Estimated by a model fitted to DFT

4H-SiC (P63mc), B on C's site next to interstitial Mn
functional: ML-predicted HSE06
remark: shallow levels aren't counted
ε(+2/+1) above the valence band maximum: 0.91 eV

diamond cubic Si, K on Si's site next to interstitial Cr
functional: ML-estimated HSE06
remark: shallow levels aren't counted
(+2/+1) level measured from the valence band maximum: 0.13 eV

molybdenite (MoS2) (P63/mmc), Ga substituting for Mo in the first coordination shell of Se on the S sublattice
functional: ML-predicted HSE06
binding energy (attraction positive) for Ga_Mo(-2) + Se_S(0) → Ga_Mo–Se_S(-2): 0.04 eV

HfSiO4 (I41/amd), As on interstitial sites with charge +5, zircon-type
functional: ML-predicted HSE06
energy barrier for diffusion (excluding formation): 1.5 eV

Si2N2O (Cmc21), interstitial Al diffusion, orthorhombic, charge -1
functional: surrogate r2SCAN
activation energy for migration: 1.45 eV

zinc-blende GaAs, Sc_Ga-O_i pair
functional: estimated HSE06
binding energy (positive if they attract) (between neutral defects): 0.35 eV

m-ZrO2, W occupying one Zr site and the La-on-Zr substitution side by side
functional: ML-predicted HSE06
binding energy with the Fermi level at mid-gap: 0.67 eV

monoclinic HfO2, Cr_i defect as a nearest neighbour of Ta substituting for Hf
functional: ML-HSE06
remark: shallow levels aren't counted
ε(0/-1) above the valence band maximum: 4.82 eV

bixbyite Y2O3, Al_Y-Sn_Y complex
functional: ML-estimated HSE06
remark: shallow levels aren't counted
energy of the -2/-3 transition above the valence band top: 5.36 eV

alpha-quartz SiO2 (P3221), Si monovacancy immediately neighbouring Zn at a site normally held by Si
functional: estimated HSE06
pair binding energy for a Fermi level at mid-gap: 1.55 eV

diamond, As_int carrying total charge +1
functional: surrogate r2SCAN
kinetic barrier to long-range diffusion: 4.19 eV

sapphire (Al2O3), Lu on Al's site next to Ta on Al's site
functional: estimated HSE06
remark: shallow levels aren't counted
thermodynamic +2/+1 level above the valence band: 4.59 eV

HfZrO4 (Pc), nearest-neighbor pair of a zirconium vacancy and scandium on the hafnium site, an ordered alloy
functional: ML-predicted HSE06
remark: shallow levels aren't counted
thermodynamic charge transition level (-2/-3) from the valence band: 1.92 eV

bixbyite In2O3 (Ia-3), W on In's site next to interstitial vanadium (V, which isn't a vacancy)
functional: ML-HSE06
binding energy of the complex for EF at the CBM (energy released on pairing): 0.09 eV

zinc-blende InP (F-43m), molybdenum in place of one indium atom paired with zirconium on the indium site
functional: ML-HSE06
remark: shallow levels aren't counted
transition level above valence band (+2/+1): 0.85 eV

beta-Ga2O3 (C2/m), single Zn atom replacing Ga immediately neighbouring the Ni interstitial
functional: surrogate HSE06
complex binding energy, Zn_Ga(0) + Ni_i(+2) → Zn_Ga–Ni_i(+2): 0.55 eV